Surrogate-model predictions

When ThTe(100) [Pm-3m] deposited on HfN(100) [Fm-3m] is calculated with ML-predicted r2SCAN+rVV10, the work of separation is 2.43 J/m². When WN(0001) [P-6m2] deposited on Nb$_3$Pt(110) [Pm-3n] is calculated with ML-predicted r2SCAN+rVV10, the work of separation is 6.02 J/m². We ran ML-predicted r2SCAN+rVV10 on Pd$_3$S(110) [Cmcm] deposited on Cu(111) [Fm-3m] and found that its work of separation is 2.53 J/m². When Fm-3m Pb(100) on Fd-3m LuIr2(100) is calculated with ML-predicted r2SCAN+rVV10, the work of separation is 2.22 J/m². We ran ML-predicted r2SCAN+rVV10 on Mo(110) [Im-3m] deposited on LaCd(110) [Pm-3m] and found that its work of separation is 2.87 J/m². We ran ML-predicted r2SCAN+rVV10 on Mg(0001) [P6$_3$/mmc] deposited on Bi$_2$Al$_4$O$_9$(100) [Pbam] (remark: this method failed a lab check: work of separation) and found that its work of separation is 0.48 J/m². We ran ML-predicted r2SCAN+rVV10 on ScGe(001) [Cmcm] deposited on LaOCl(001) [P4/nmm] (remark: this method failed a lab check: work of separation) and found that its work of separation is 0.5 J/m². When Pnma CaTiO3(010) on F-43m AlP(100) is calculated with ML-predicted r2SCAN+rVV10, the work of separation is 1.91 J/m².